These calculated values have been blurred a little, so none is exact.

Question: For Te_Ge or Te_Si at the Ge/Si(001) interface (sheet concentration of 1.69×10¹⁴ atoms/cm²), what is the ΔE vs. main interface site (Si site, atomic layer 1 of Si) in approximate r2SCAN meta-GGA? Answer: 0.10 eV.
The table lists the approximate PBE0 (-2/-1) defect level above the top of the valence band for La_Ca-H_i in calcium difluoride (Fm-3m, no. 225) (remark: the host may rearrange around La_Ca–H_i(-1); the host may rearrange around La_Ca–H_i(-2)) as about 10.23 eV.
Modelling the 2D heterostructure Cu2WS4/Bi2Se3 with approximate r2SCAN+rVV10 with HSE06 band edges, one finds that the conduction band offset ΔEc (positive if lower in Bi2Se3) is 1.13 eV.
Question: For Ge_Y-Hf_Y in cubic yttrium(III) oxide (Ia-3, no. 206), what is the (-1/0) defect level below the bottom of the conduction band in approximate HSE06 hybrid DFT? Answer: about 1.01 eV.
For the Hf(0001)–1L TiS3 interface (remark: the sheet didn't stay whole), the unrelaxed W_sep at the approximate r2SCAN+rVV10 level of theory is 7.33 J/m^2.
With approximate HSE06 hybrid DFT, the association energy (positive = bound) for neutral pair from neutral constituents for Be on B's site next to a vacancy of N in BN (F-43m) (remark: v_N can rearrange into a lower defect) is about 6.05 eV.
Evaluating the ΔE_seg (bulk reference) for boron replacing silicon at site 4, surrounded by 3 Ti, 2 Ge and 2 Si, in an amorphous Ti0.50(Si,Ge)0.50 film contacting Si0.5Ge0.5 (sample 4) with approximate r2SCAN (VASP, relaxed) gives about -0.82 eV.
Property: E_form(vacancy); system: the Si–vacancy pair moving on the Ru sublattice in hcp elemental ruthenium; approximate r2SCAN meta-GGA value: about 2.84 eV.
Here the ΔE_seg per defect for a Σ3(111) GB in Cu with S segregated to the large-volume substitutional site in a 2-fold supercell is given by approximate r2SCAN (Ansatz, on a learned potential's structure, mesh ang: 32) as -0.1 eV.
The approximate r2SCAN+rVV10 with HSE06 band edges functional places the conduction band offset ΔEc (positive if lower in Bi2GeO5) for a TiO2(112) [I41/amd]/orthorhombic Bi2GeO5(100) heterostructure at about -0.27 eV.
Method: approximate HSE06 hybrid DFT; property: association energy (positive = bound) for neutral pair from neutral constituents; structure: Ca_La-F_O in rhombohedral perovskite lanthanum aluminum oxide; value: 5.19 eV.
The table lists the approximate HSE06 hybrid DFT metastable (0/+1) defect level below the bottom of the conduction band for N_O-H_i in monoclinic zirconium oxide (P21/c, no. 14) as about 3.9 eV.
When GaAs0.75P0.25/AlAs0.5625P0.4375 on GaAs(001) is treated with approximate HSE06 + spin-orbit coupling, the conduction band offset ΔEc (positive if lower in GaAs0.75P0.25) is about -0.6 eV.
System: Ca_Al-Li_Al in wurtzite aluminium nitride (P63mc, no. 186); functional: approximate HSE06 hybrid DFT; metastable (-1/0) defect level below the bottom of the conduction band: 4.1 eV.
Using approximate r2SCAN+rVV10 with HSE06 band edges, we find that the conduction band offset ΔEc (positive if lower in Ca2PI) for a tetragonal Sr4P2O(101)/rhombohedral Ca2PI(0001) heterostructure is 0.86 eV.
